Throughout this document, values are a machine-learned model's estimates of what the named functional would produce, not calculations or measurements. Some random noise has been added.

In ML-r2SCAN, the relaxed adhesion energy (work per area to split the interface, minimized over which surface keeps the impurity) associated with an interface holding C at a coverage of 3/4 ML between Co(0001) and Ta2O5(100) (B-type pentoxide structure) (remark: not checked against measurements) is 0.4 J/m2.
Note that the ML-r2SCAN+rVV10 work of separation after relaxation for monazite-type LaPO4(010) coated with Sb(0001), with Cr at 2.3 atoms per nm² at the boundary (remark: this method failed a lab check: a work of adhesion's change between two substrates) is 0.4 J/m².
What does ML-r2SCAN give for the film-substrate work of separation (including relaxation, with the impurity remaining on the surface where it is more stable) of Bi(0001)/W-ended WC(0001) (tungsten carbide structure) with 6.8e14 atoms/cm² of Cl between film and substrate (remark: not checked against measurements)? 0.1 J/m².
For an interface holding 4.7 N atoms per square nanometre between Pb(111) and scheelite-type HfGeO4(112) (remark: this method failed a lab check: a work of adhesion's change between two substrates), the relaxed separation work expected from ML-r2SCAN+rVV10 is 0.8 J/m².
Checked the ML-HSE06 pair binding energy (neutral charge states, negative if unbound) for H substituting for O and Sr occupying one Sn site side by side in litharge-type SnO and got about 0.45 eV.
Our ML-r2SCAN estimate of the relaxed work of separation for a film of TiN(001) on Al2O3(0001) (corundum structure) with H at a coverage of 0.21 ML at the interface (remark: not checked against measurements) is about 0.04 J/m2.
Question: For the nearest-neighbour configuration of La occupying one Si site and an extra Hf atom between lattice sites in Si (Fd-3m) (remark: all defects neutral), what is the defect-defect binding energy in ML-HSE06? Answer: 2.61 eV.
The relaxed film-substrate work of separation obtained with ML-r2SCAN+rVV10 for the TiN(001)-on-pseudobrookite-type Ta3N5(110) interface carrying C at 0.12 monolayer coverage (remark: this method failed its lab check) is 1.4 J/m².
